Estimates from a network trained on simulations for real and hypothetical materials

Calculations on trigonal Al₂FePt₄O in P-3m1 with ML-r2SCAN (remark: probably metallic, and in good metals electrons carry most of the heat) yield a κ_min of 0.85 W/(m K).
With ML-r2SCAN, we obtain for hexagonal TaY₂B₆ in P6/mmm (remark: probably metallic, and in good metals electrons carry most of the heat) a κ_min of 2.15 W/(m K).
With ML-r2SCAN, we obtain for orthorhombic Al₂Co₅B₂ in Cmce (remark: probably metallic, and in good metals electrons carry most of the heat) a κ_min of 1.82 W/(m K).
Calculations on hexagonal CaFrP in P-62m with ML-r²SCAN+rVV10 yield a κ_min of 0.369 W/(m K).
Calculations on rhombohedral IrCrTi₂Ta₂ in R3m with ML-r2SCAN (remark: probably metallic, and in good metals electrons carry most of the heat) yield a κ_min of 0.93 W/(m K).
Calculations on cubic Ru₇In₇AlMn₈Sc₁₆C in Fm-3m with ML-r2SCAN (remark: probably metallic, and in good metals electrons carry most of the heat) yield a κ_min of 0.86 W/(m K).
With ML-r²SCAN+U, we obtain for monoclinic MnMgY₂O₆ in P2₁/c a κ_min of 1.84 W/(m K).
Calculations on monoclinic V₃LaBa₂O₁₁ in P2₁/c with ML-r2SCAN yield a κ_min of 0.86 W/(m K).
Calculations on cubic CoYb in Pm-3m with ML-r2SCAN (remark: probably metallic, and in good metals electrons carry most of the heat) yield a κ_min of 0.572 W/(m K).
With ML-r2SCAN, we obtain for orthorhombic Pd₃Ba₄Si in Pmm2 (remark: probably metallic, and in good metals electrons carry most of the heat) a κ_min of 0.296 W/(m K).
With ML-r2SCAN, we obtain for CoNi5 in Amm2 (remark: probably metallic, and in good metals electrons carry most of the heat) a κ_min of 1.42 W/(m K).
Calculations on Er2Pd2Cu in P4/mbm with ML-r2SCAN (remark: probably metallic, and in good metals electrons carry most of the heat) yield a κ_min of 0.535 W/(m K).